Surrogate-model predictions

Task: estimate the ML-HSE06 result for a complex of the Cr interstitial and N substituting for O at nearest-neighbour separation in rutile TiO2 (remark: shallow levels aren't counted).
Answer: ε(0/-1) − E_V 3.17 eV

Task: estimate the ML-estimated HSE06 result for the Ca_Hf-Ta_Hf pair in HfO2 (Pca21) (remark: shallow levels aren't counted).
Answer: -2/-4 thermodynamic level (from VBM) 5.53 eV

Task: estimate the surrogate HSE06 result for Au on Si's site next to Zn on Si's site in silicon (remark: shallow levels aren't counted).
Answer: ε(+1/0) above the valence band maximum 0.14 eV

Task: estimate the estimated HSE06 result for the Ca_In-F_i complex in bixbyite In2O3 (remark: shallow levels aren't counted).
Answer: ε(0/-1) − E_V 0.9 eV